Predictions of a model fitted to DFT.

Formula & Symmetry & Case & Method & γ_surf [J/m^2] \\
\hline
Sc8ZnIn4Sn3 & Fm-3m & (2 1 0) slab & ML-r²SCAN & 1.13 \\
Na3CdHfO & R-3m & (0001) slab & ML-r2SCAN+rVV10 & 0.34 \\
ScRhCu & Pnma & (1 0 0) slab & ML-r²SCAN & 1.68 \\
Na8Ta9N18 & P-31m & (2-1-14) slab & ML-r²SCAN & 0.84 \\
Zn2SbN3 & Imm2 & (1 0 0) slab & ML-r2SCAN+rVV10 & 1.58 \\
Y2Pd5Cu5 & Cmmm & (1 1 2) slab & ML-r²SCAN & 1.57 \\
FrNb6Te3S5 & P-6 & (10-11) surface & ML-r2SCAN+rVV10 & 0.84 \\
Nb15ZnCo5Rh & I4mm & (001) surface & ML-r²SCAN & 2.29 \\
Ti4SiSe4 & I4/mcm & (110) surface & ML-r²SCAN & 0.08 \\
SrZnSe2 & I-42d & (211) surface & ML-r²SCAN & 0.44 \\
K3CuAs3Se2 & Immm & (105) surface & ML-GGA-PBEsol & 0.22 \\
Pr5ScNb5Pt3 & Pmmm & (001) surface & ML-LDA & 0.97 \\